| Formula | Space group | Case | Functional | Remark | (+1/0) defect level above the top of the valence band [eV] |
|---|---|---|---|---|---|
| CuNb3O8 | P21/c | interstitial H | ML-DD-RSH-CAM | further charges may be stable | 1.7 |